Approximate values: calculated results with some random noise added.

According to approximate r2SCAN+rVV10 with HSE06 band edges, the electron barrier from the lower sheet into the upper for HfS2/WSe2 bilayer equals about -1.2 eV.
Approximate r2SCAN+rVV10 with HSE06 band edges electron barrier from the lower sheet into the upper for SnSe2/BiTeCl bilayer: about 0.62 eV.
Checked the approximate r2SCAN+rVV10 with HSE06 band edges electron barrier from the lower sheet into the upper for InSe/WTeS bilayer and got 0.33 eV.
According to approximate r2SCAN+rVV10 with HSE06 band edges, the electron barrier from the lower sheet into the upper for CdPSe3/PtTeSe bilayer equals about 0.5 eV.
The table lists the approximate r2SCAN+rVV10 with HSE06 band edges electron barrier from the lower sheet into the upper for Mo0.25W0.75Te2/PtTeSe bilayer as 0.5 eV.
What does approximate r2SCAN+rVV10 with HSE06 band edges give for the electron barrier from the lower sheet into the upper of SnS2/WSeTe bilayer (remark: unreliable, as it has next to no gap)? about -1.5 eV.
For BiTeI/MoS2 bilayer, the electron barrier from the lower sheet into the upper at the approximate r2SCAN+rVV10 with HSE06 band edges level of theory is -1.20 eV.
Here the electron barrier from the lower sheet into the upper for WTe2 on MoTe2 is given by approximate r2SCAN+rVV10 with HSE06 band edges as -0.1 eV.
Within the approximate r2SCAN+rVV10 with HSE06 band edges approximation, the electron barrier from the lower sheet into the upper for MoSi2N4/MoSTe bilayer takes the value -0.4 eV.
The approximate r2SCAN+rVV10 with HSE06 band edges number for the electron barrier from the lower sheet into the upper of SnS2/GeH bilayer (remark: unreliable, as it has next to no gap) is about -1.93 eV.
Here the electron barrier from the lower sheet into the upper for BN/WTeS bilayer is given by approximate r2SCAN+rVV10 with HSE06 band edges as 2.6 eV.
We consider PtTe2/WTeS bilayer, for which the approximate r2SCAN+rVV10 with HSE06 band edges electron barrier from the lower sheet into the upper is 0.34 eV.
As for PdS2/MoSTe bilayer, the electron barrier from the lower sheet into the upper with approximate r2SCAN+rVV10 with HSE06 band edges comes out at about -0.5 eV.
Approximate r2SCAN+rVV10 with HSE06 band edges electron barrier from the lower sheet into the upper for PdSe2/WSSe bilayer: -0.40 eV.
For reference, the approximate r2SCAN+rVV10 with HSE06 band edges electron barrier from the lower sheet into the upper for WSe2/MoSe2 bilayer is -0.06 eV.
In the approximate r2SCAN+rVV10 with HSE06 band edges description of BiTeBr/PbI2 bilayer, the electron barrier from the lower sheet into the upper is -1.02 eV.
Here the electron barrier from the lower sheet into the upper for CdCl2/In2Se3-tet bilayer is given by approximate r2SCAN+rVV10 with HSE06 band edges as 1.21 eV.
